Machine-learning estimates, not calculations

compound, functional, remark, ideal work of separation [J/m²]
Pb (111)/LaAlO3 (11−20) (rhombohedral perovskite structure) interface, ML-estimated r2SCAN+rVV10, this method failed a lab check: a work of adhesion's change between two substrates, 0.48
LaCuO2 (11-20) deposited on triclinic HfZrO4 (110) [baddeleyite (110)], ML-estimated r2SCAN+rVV10, -, 1.58
Ti2AlC (0001) deposited on YPt3 (100), ML-estimated r2SCAN+rVV10, -, 5.62
P4/nmm InBi(102) on P21/c MoO2(010), ML-estimated r2SCAN+rVV10, -, 0.61
Fd-3m YPt2(100) on I41/a CaWO4(001), ML-estimated r2SCAN+rVV10, this method failed a lab check: work of separation, 1.39
ScAs (100) deposited on CuSe2 (001), ML-estimated r2SCAN+rVV10, -, 0.94
Pd (111)/MgWO4 (010) (wolframite structure) interface, ML-estimated r2SCAN+rVV10, this method failed a lab check: a work of adhesion's change between two substrates, 0.89
Pt (111)/Pd2Si (10−11) (Fe2P structure) interface, ML-estimated r2SCAN+rVV10, "this method has passed no lab check, and failed one on pairs that react", 3.36
Pt2Ge3 (100) deposited on Sr2ZnN2 (110), ML-estimated r2SCAN+rVV10, this method failed a lab check: work of separation, 1.81
NdB6 (111) deposited on OsP2 (010), ML-estimated r2SCAN+rVV10, this method failed a lab check: work of separation, 2.04
BaTe (100) deposited on wurtzite CuI (11-20), ML-estimated r2SCAN+rVV10, -, 0.56
LiAlGe (110) deposited on LaScO3 (001), ML-estimated r2SCAN+rVV10, -, 1.89
AuSn (10-10) deposited on PtTe (0001), ML-estimated r2SCAN+rVV10, -, 0.71
CsF (110) deposited on AlWO4 (20-1), ML-estimated r2SCAN+rVV10, -, 0.42
Fm-3m NdTe(100) on Fm-3m ScB12(111), ML-estimated r2SCAN+rVV10, -, 2.33
Pt2Ge (10-10) deposited on SrHg (110), ML-estimated r2SCAN+rVV10, -, 2.52
Fd-3m ScNi2(100) on P-62m Pd2Ge(10-10), ML-estimated r2SCAN+rVV10, -, 3.79
TiN (001)/VN (110) (rock salt structure) interface, ML-estimated r2SCAN+rVV10, "this method has passed no lab check, and failed one on pairs that react", 2.4
Pm-3m LaPb3(110) on I4/mmm Sr4P2O(001), ML-estimated r2SCAN+rVV10, this method failed a lab check: work of separation, 1.02
Pnma GdScO3(100) on F-43m SiGe(110), ML-estimated r2SCAN+rVV10, -, 1.85
Ir (110) deposited on Ca2SnO4 (101), ML-estimated r2SCAN+rVV10, this method failed a lab check: work of separation, 1.81
Ta2C (10-10) deposited on V5Si3 (100), ML-estimated r2SCAN+rVV10, -, 5.6
TlAgTe (101) deposited on Cu2ZnSiS4 (110), ML-estimated r2SCAN+rVV10, -, 0.39
Ca2Ge (001) deposited on hexagonal Si3N4 (10-10), ML-estimated r2SCAN+rVV10, -, 2.85